ML-r²SCAN+U gives CoF18Mg2Mn3Zn3 [Pmn21] a mh of 24.8 m_0.
ML-r²SCAN predicts that CaMgNO3P [Cmc21] (remark: without LO-TO splitting) has a highest optical phonon frequency at Γ of 1148 1/cm.
ML-r²SCAN with HSE06 band edges predicts that a F dopant on an O site in cubic O8Ti3Zn2 (at the chemical potential limit most favorable to the defect) (remark: further charges may be stable) has a formation energy (EF = Eg/2) of -1.14 eV.
ML-r²SCAN predicts that Ag with La in solid solution (800 K) has a free energy of grain boundary segregation of -0.89 eV.
ML-HSE gives FeNi2O24P6Sn3 [P1] an estimated electronic band gap of 1.75 eV.
ML-HSE06 with spin–orbit coupling predicts that the junction between CdSTe (Te fraction 0.625) and Cd0.0625Mg0.9375Se0.375Te0.625, (001) orientation, at the in-plane lattice constant of CdTe (remark: this method failed a lab check) has a VBO (CdS0.375Te0.625 − Cd0.0625Mg0.9375Se0.375Te0.625) of 0.48 eV.
ML-r²SCAN gives the SiO2/Mo3Ni interface (remark: a learned potential made the glass) a rigid work of separation of 1.40 J/m2.
ML-RPBE gives a C3Ta2Ti(131) slab [C2/m] a DFT-RPBE adsorption energy E_ads of N of 0.33 eV.
ML-r²SCAN predicts that Mg and Pd on each other's sites in MgMn2Pd3 [Cmme] (charge: 0) has an E_f (close antisite pair) of 0.84 eV.
ML-r²SCAN+rVV10 gives amorphous 65.3Ta2O5-34.7ZrO2 (mol%) (remark: a learned potential made the glass) a ΔE_form of -3.15 eV atom⁻¹.
ML-r²SCAN+rVV10 predicts that MgAu(110) deposited on Sc2O3(110) (remark: this method failed a lab check) has an interface separation energy of 1.15 J/m2.
ML-r²SCAN+rVV10 with HSE06 band edges gives a ZrGeO4(001)/CdP2(100) junction a VBO (ZrGeO4 − CdP2) of -3.71 eV.
ML-r²SCAN gives HgMg3S4 [Pm-3m] a static dielectric constant ε0 of 23.7.
ML-r²SCAN gives a Ni2Pt(10-1) slab [C2/c] a work function Φ of 4.84 eV.
ML-HSE predicts that AsBS4 [I222] has an estimated electronic band gap of 2.48 eV.
ML-r²SCAN gives Mg13Sc3ZnNi2 [P-1] a ħω_p of 3.36 eV.